Approximate values: calculated results with some random noise added.

Note that the approximate r²SCAN lowest energy found relative to the nearest pair (charge +2, 4.83 Å apart) for oxygen-site fluorine complexed with tin-site antimony (F_O–Sb_Sn) in rutile stannic oxide (P42/mnm, tetragonal) is about 0.0 eV.
The approximate r²SCAN result for the lowest energy found relative to the nearest pair (charge +1, 5.45 Å apart) of N on P's site next to O on P's site in zinc-blende GaP (F-43m) is 0.09 eV.
For cobalt hopping between interstitial positions in hafnium dioxide (HfO2) (Pca21, orthorhombic, polar orthorhombic, q = +3) (remark: At the highest saddle the closed shell isn't the lowest electronic state; If the spin changes on the way, to 4 unpaired electrons, the barrier in r2SCAN could be as low as 2.86 eV; If the spin changes on the way, to 4 unpaired electrons, the barrier in HSE06 could be as low as 2.84 eV; If the spin changes on the way, to 2 unpaired electrons, the barrier in r2SCAN in the smaller cell could be as low as 3.11 eV), the approximate r²SCAN migration barrier (along [0 0 1]) is about 3.4 eV.
Within approximate HSE06+SOC, the segregation energy from the bulk for sample 3 of the junction between amorphous Mo0.33Si0.67 and the underlying Si with one In atom in an interstice of the film (site 2, coordination shell of 1 Mo and 7 Si) comes to -1.26 eV.
What does approximate r2SCAN (VASP, relaxed) give for the segregation energy from the bulk of the B-for-Si substitution in layer 1 of a-Ti0.33Si0.67/Si interface sample 3 (site 2, NN: 1 Ti + 4 Si)? -0.61 eV.
The short answer is that the approximate dielectric-dependent hybrid+SOC electron barrier from the first layer into the second for the β-AlGaO3/β-AlIn0.5Ga0.5O3 heterojunction, strained to β-Ga2O3 (010) is about -0.68 eV.
